Surrogate-model predictions

According to surrogate r2SCAN+rVV10, a film of hexagonal InN (11-20) on chalcopyrite MgGeAs2 (100) has a work of interfacial separation of 1.7 J/m².
According to surrogate r2SCAN+rVV10, a film of hexagonal HfB2 (11-20) on fcc Ni (100) has a work of interfacial separation of 4.2 J/m².
According to surrogate r2SCAN+rVV10, Fm-3m TbAs(100) on Pm-3m Na3OCl(100) (remark: this method failed a lab check: work of separation) has a work of interfacial separation of 1.2 J/m².
According to surrogate r2SCAN+rVV10, a film of loellingite FeAs2 (010) on rosiaite-type PbSb2O6 (10-11) has a work of interfacial separation of 1 J/m².
At the surrogate r2SCAN+rVV10 level, Sr (111) on top of OsO2 (101) (rutile type) (remark: this method has passed no lab check, and failed one on pairs that react) shows a work of separation (WoS) of 2.6 J/m².
At the surrogate r2SCAN+rVV10 level, Fm-3m ScSe(100) on P63/mmc Ta4AlC3(0001) shows a work of interfacial separation of 2 J/m².
At the surrogate r2SCAN+rVV10 level, F-43m NiMnSb(111) on P63/mmc Tm(10-10) shows a work of interfacial separation of 2.7 J/m².
At the surrogate r2SCAN+rVV10 level, a film of orthorhombic TiGe2 (010) on tetragonal V8N (100) shows a work of interfacial separation of 3.9 J/m².
According to surrogate r2SCAN+rVV10, a film of hexagonal NiSb (10-10) on tetragonal Pd4Se (100) has a work of interfacial separation of 2.9 J/m².
At the surrogate r2SCAN+rVV10 level, a film of rock-salt PaN (100) on tetragonal TaP (001) shows a work of interfacial separation of 3 J/m².
According to surrogate r2SCAN+rVV10, C2/m TaTe2(20-1) on Fm-3m Ag(111) has a work of interfacial separation of 1 J/m².
According to surrogate r2SCAN+rVV10, I4/mcm V5Si3(100) on P6/mmm ScB2(10-11) has a work of interfacial separation of 4.1 J/m².
At the surrogate r2SCAN+rVV10 level, a film of cubic NdSe (100) on tetragonal Ta2Ni (110) shows a work of interfacial separation of 2.7 J/m².
According to surrogate r2SCAN+rVV10, a film of tetragonal Na2HgO2 (001) on cubic MgTe2 (100) has a work of interfacial separation of 0.2 J/m².
According to surrogate r2SCAN+rVV10, a film of fcc Cu (100) on trigonal Ho2O2Se (01-11) (remark: this method failed a lab check: work of separation) has a work of interfacial separation of 1.3 J/m².
According to surrogate r2SCAN+rVV10, a film of bcc Li (110) on hexagonal Zr (0001) has a work of interfacial separation of 2 J/m².
According to surrogate r2SCAN+rVV10, a film of cubic SrTiO3 (110) on cubic Si (100) has a work of interfacial separation of 2 J/m².
At the surrogate r2SCAN+rVV10 level, a film of hexagonal BaAg5 (11-21) on rhombohedral NiS (10-11) shows a work of interfacial separation of 1.5 J/m².
At the surrogate r2SCAN+rVV10 level, a film of hexagonal Pd2Si (0001) on trigonal Sc2C (10-10) shows a work of interfacial separation of 3 J/m².
At the surrogate r2SCAN+rVV10 level, a film of tetragonal WB (112) on L12 NbIr3 (100) shows a work of interfacial separation of 5.2 J/m².
At the surrogate r2SCAN+rVV10 level, a film of hexagonal Pt2Ge (11-21) on orthorhombic RuP2 (010) (remark: this method failed a lab check: work of separation) shows a work of interfacial separation of 2.8 J/m².
According to surrogate r2SCAN+rVV10, a film of tetragonal Sn (110) on orthorhombic BaBr2 (001) (remark: this method failed a lab check: work of separation) has a work of interfacial separation of 0.4 J/m².
According to surrogate r2SCAN+rVV10, a film of tetragonal Ta2Si (211) on rhombohedral NaHF2 (11-20) (remark: this method failed a lab check: work of separation) has a work of interfacial separation of 0.8 J/m².
At the surrogate r2SCAN+rVV10 level, a film of orthorhombic Co2Si (101) on hexagonal Li3P (10-10) (remark: this method failed a lab check: work of separation) shows a work of interfacial separation of 1.8 J/m².
At the surrogate r2SCAN+rVV10 level, Fm-3m SrS(100) on Pm-3m Na3OCl(110) shows a work of interfacial separation of 0.5 J/m².
According to surrogate r2SCAN+rVV10, a film of hexagonal CuS (0001) on ε-GaSe (0001) (remark: this method failed a lab check: work of separation) has a work of interfacial separation of 0.7 J/m².
At the surrogate r2SCAN+rVV10 level, CuZn (110) on top of Mg-terminated MgB2 (0001) (aluminium diboride type) (remark: this method has passed no lab check, and failed one on pairs that react) shows a work of separation (WoS) of 2.4 J/m².
According to surrogate r2SCAN+rVV10, a film of rhombohedral BaSiF6 (11-20) on trigonal La2O2S (0001) has a work of interfacial separation of 0.5 J/m².
According to surrogate r2SCAN+rVV10, Fm-3m Al(100) on Fm-3m Mg2Sn(111) (remark: this method failed a lab check: work of separation) has a work of interfacial separation of 0.9 J/m².
At the surrogate r2SCAN+rVV10 level, Cmcm Gd3NbO7(010) on P-4m2 Si3Ge(110) [diamond structure (100)] shows a work of interfacial separation of 1.1 J/m².
At the surrogate r2SCAN+rVV10 level, a film of cubic Fe (110) on β-PbF2 (110) (remark: this method failed a lab check: work of separation) shows a work of interfacial separation of 1 J/m².
At the surrogate r2SCAN+rVV10 level, a film of C15 HfMo2 (111) on β′-NbRu (101) shows a work of interfacial separation of 5.1 J/m².